Surrogate-model predictions

* ferroelectric orthorhombic hafnium oxide, silicon–scandium complex (Si_Hf–Sc_Hf): estimated HSE06 (remark: shallow levels aren't counted) (2-/3-) thermodynamic transition level above the valence band edge 5.23 eV
* α-alumina, nickel–niobium complex (Ni_i–Nb_Al): ML-estimated HSE06 (remark: shallow levels aren't counted) (3+/2+) thermodynamic transition level above the valence band edge 2.78 eV
* 4H-silicon carbide, vacancy–lutetium complex (Vac_C–Lu_Si): estimated HSE06 (remark: shallow levels aren't counted) (-/2-) thermodynamic transition level above the valence band edge 2.83 eV
* wurtzite gallium nitride, nitrogen–carbon complex (N_i–C_N): estimated HSE06 (remark: shallow levels aren't counted) (0/-) thermodynamic transition level above the valence band edge 2.98 eV
* sinoite (disilicon dinitride oxide), tungsten–strontium complex (W_Si–Sr_Si): ML-HSE06 (remark: shallow levels aren't counted) (2+/+) thermodynamic transition level above the valence band edge 0.77 eV
* β-gallium oxide in C2/m, vacancy–manganese complex (Vac_O–Mn_Ga): ML-predicted HSE06 (remark: shallow levels aren't counted) (+/-) thermodynamic transition level above the valence band edge 3.24 eV